Machine-learning estimates, not calculations

Compound, Space group, System, Method, Remark, Result
baddeleyite-type HfO2, -, Li_Hf substitution next to a Sr_Hf substitution, surrogate HSE06, shallow levels aren't counted, -1/-3 ionization level above the VBM 1.66 eV
4H-SiC, -, O at an interstitial site and the Ag_Si substitutional defect on neighbouring sites, ML-HSE06, shallow levels aren't counted, 0/-1 charge-state transition energy above the VBM 0.99 eV
wurtzite GaN, -, Re_Ga-Si_Ga pair, ML-predicted HSE06, shallow levels aren't counted, ε(+2/+1) − E_V 2.07 eV
α-Al2O3, -, interstitial Co next to interstitial Ni, estimated HSE06, shallow levels aren't counted, +1/0 charge-state transition energy above the VBM 6.58 eV
diamond cubic Si, Fd-3m, C_i-Fe_i pair, ML-HSE06, shallow levels aren't counted, transition level above valence band (0/-1) 1.04 eV
α-quartz SiO2, -, complex of an aluminum atom occupying a silicon site and a hydrogen interstitial, ML-estimated HSE06, shallow levels aren't counted, ε(0/-2) − E_V 6.41 eV
hexagonal La2O3, P-3m1, first-neighbour pair formed by the N_O substitutional defect and interstitial Cu, estimated HSE06, shallow levels aren't counted, energy of the +2/+1 transition above the valence band top 1.92 eV